These notes report only estimates from a machine-learned model of what the named methods would give, not calculations or measurements. Some random noise has been added.

[ML-DFT-HSE06] The interstitial binding energy (relative to the existing neutral cluster and a distant neutral interstitial, positive if bound) for the vacancy-centred AsV cluster in diamond-cubic Ge (Fd-3m) with the Co_i defect attached is about 3.49 eV.
System: a single Al atom replacing Si at the interface of Si (110) with an overlayer of Sc₂Pt (remark: an idealized interface); functional: ML-DFT-r2SCAN; segregation energy (energy change on moving the dopant from inside the semiconductor to its most stable interface site): -1.0 eV.
With exchange and correlation described by ML-DFT-r2SCAN, the relaxed work of separation (cost per unit area of detaching the film, with the impurity on the more favourable face) for the CoAl (110)-on-baddeleyite-type ZrO₂ (1̄11) interface carrying 4.5 atoms/nm² of C (remark: not checked against measurements) is 0.3 J/m2.
Entry for an interface between Ir₂Si and Ge (100) containing a single C atom replacing Ge (remark: an idealized interface): ML-DFT-r2SCAN segregation energy (best interface site versus semiconductor bulk, negative values favour pile-up) = about 0.15 eV.
With exchange and correlation described by ML-DFT-r2SCAN, the interfacial dopant segregation energy for the ZrSi₂/SiGe (100) interface with the Se-on-Si substitution (remark: an idealized interface) is -2.0 eV.
Property: binding energy (positive if they attract) (between neutral defects); system: the Ru interstitial adjacent to substitutional Bi (Ru_{i}–Bi_{Ge}) in diamond-cubic Ge; ML-DFT-HSE06 value: 0.60 eV.
Going by ML-r2SCAN+rVV10, the relaxed work of separation (impurity left on the energetically preferred surface) for the W (110)-on-WSi₂ (101) interface carrying 13.6 Zr atoms per square nanometre (remark: this method has passed no lab check, and failed one on pairs that react) should be about 3.6 J/m2.
When a single Te3InV defect in diamond cubic silicon is treated with ML-DFT-HSE06, the vacancy-dopant cluster binding energy (amount by which the neutral cluster lies below all its isolated neutral parts) is 9.6 eV.
At the ML-DFT-HSE06 level, the total association energy (energy released when the vacancy and all dopants come together, all species neutral) for a dopant-vacancy complex of composition SIn2V in diamond-cubic Ge is 4.4 eV.
For the binding energy of the complex for neutral defects (> 0 is attractive) of a pair made of a zirconium interstitial and a substitutional carbon atom in α-germanium, ML-DFT-HSE06 yields about 0.9 eV.
